Estimated by a model fitted to DFT

Compound; System; Method; Migration barrier [eV]
zinc-blende CdTe; interstitial Mo diffusion, singly positive; surrogate r2SCAN meta-GGA; 0.76